{"formula": "Ba4YSe2", "sg": "Cmcm", "xc": "ML-r²SCAN+rVV10", "formation energy with spin-orbit coupling [eV/atom]": -1.3}
{"formula": "BaPtSi", "sg": "Cmce, no. 64", "xc": "ML-DFT-r2SCAN", "formation energy with spin-orbit coupling [eV/atom]": -1.0}
{"formula": "Sb2Sc5", "sg": "C2/c, no. 15", "xc": "ML-r²SCAN+rVV10", "formation energy with spin-orbit coupling [eV/atom]": -0.7}
{"formula": "BiPdTlSe3", "sg": "P21/m", "xc": "ML-r²SCAN+rVV10", "formation energy with spin-orbit coupling [eV/atom]": -0.3}